Surrogate-model predictions

## fcc Cu(111)/hexagonal Hf5Si3(10-11) junction
ML-r2SCAN+rVV10 results
interface separation energy: 3.3 J m⁻²

## orthorhombic ScSi(001)/bcc Na(110) junction
ML-r2SCAN+rVV10 results
interface separation energy: 0.87 J m⁻²

## I4/mmm K2HgO2(110) on P42/nmc ZrO2(100)
ML-r2SCAN+rVV10 results
interface separation energy: 1.34 J m⁻²

## fcc Co(111)/α-AlAsO4(0001) junction
ML-r2SCAN+rVV10 results
remark: this method failed a lab check: work of separation
interface separation energy: 1.43 J m⁻²

## orthorhombic LaScO3(100)/palmierite-type Ba3V2O8(01-12) junction
ML-r2SCAN+rVV10 results
interface separation energy: 1.17 J m⁻²

## K(110) deposited on MgB-ended MgB2(10−14)
ML-r2SCAN+rVV10 results
remark: this method has passed no lab check, and failed one on pairs that react
work of interfacial separation per unit area: 0.88 J m⁻²

## orthorhombic PtSi(101)/orthorhombic Co2Si(101) junction
ML-r2SCAN+rVV10 results
interface separation energy: 4.28 J m⁻²

## C15 YPt2(110)/hexagonal Mo2GaC(0001) junction
ML-r2SCAN+rVV10 results
interface separation energy: 4.14 J m⁻²

## fcc Ag(111)/hexagonal K3P(0001) junction
ML-r2SCAN+rVV10 results
remark: this method failed a lab check: work of separation
interface separation energy: 0.56 J m⁻²

## δ-Ni2Si(101)/TiSi2(111) (Fddd) junction
ML-r2SCAN+rVV10 results
interface separation energy: 3.51 J m⁻²

## hexagonal MoC(11-20)/D0a TaNi3(010) junction
ML-r2SCAN+rVV10 results
interface separation energy: 4.56 J m⁻²

## Fd-3m PrPt2(111) on Fd-3m LaRh2(111)
ML-r2SCAN+rVV10 results
interface separation energy: 3.73 J m⁻²

## tetragonal ZnGeP2(110)/pyrochlore Ca2Ta2O7(110) junction
ML-r2SCAN+rVV10 results
interface separation energy: 0.8 J m⁻²

## Fm-3m Th(100) on P-3m1 SrZn2P2(10-11)
ML-r2SCAN+rVV10 results
remark: this method failed a lab check: work of separation
interface separation energy: 1.29 J m⁻²

## orthorhombic LaGaO3(001)/rock-salt KF(100) junction
ML-r2SCAN+rVV10 results
interface separation energy: 0.49 J m⁻²

## hexagonal Sr(10-10)/hexagonal Dy(0001) junction
ML-r2SCAN+rVV10 results
interface separation energy: 1.26 J m⁻²

## P63/mmc Sr(10-11) on R-3m RbHoSe2(10-11)
ML-r2SCAN+rVV10 results
remark: this method failed a lab check: work of separation
interface separation energy: 0.9 J m⁻²

## cubic ZrN(100)/rhombohedral Y6WO12(11-20) junction
ML-r2SCAN+rVV10 results
remark: this method failed a lab check: work of separation
interface separation energy: 1.31 J m⁻²

## Cmcm InBr(010) on Fm-3m BaTe(100)
ML-r2SCAN+rVV10 results
interface separation energy: 0.37 J m⁻²

## tetragonal YSi2(103)/rhombohedral Zr3O(0001) junction
ML-r2SCAN+rVV10 results
interface separation energy: 3.21 J m⁻²

## tetragonal BaSe3(001)/tetragonal NiSi3P4(100) junction
ML-r2SCAN+rVV10 results
interface separation energy: 0.88 J m⁻²

## cubic Ge(110)/orthorhombic LaInO3(100) junction
ML-r2SCAN+rVV10 results
interface separation energy: 1.44 J m⁻²

## WC-type ZrTe(11-20)/rock-salt MgO(100) junction
ML-r2SCAN+rVV10 results
remark: this method failed a lab check: work of separation
interface separation energy: 0.36 J m⁻²

## hexagonal LiO(0001)/ilmenite-type CaSnO3(01-12) junction
ML-r2SCAN+rVV10 results
interface separation energy: 1.16 J m⁻²